Surrogate-model predictions

Within ML-hybrid DFT (HSE06), a Ti_Mo-Mg_Mo pair in 2H-MoS2 (P6_3/mmc) (remark: shallow levels aren't counted) is found to have an acceptor level (0/-1) above E_v of 0.03 eV. A La_Hf-C_Hf pair in ZrHfO4 (Pc) (ordered alloy structure) was studied in ML-predicted hybrid DFT (HSE06) (remark: shallow levels aren't counted), where its double donor level (+2/+1) above E_v equals 0.76 eV.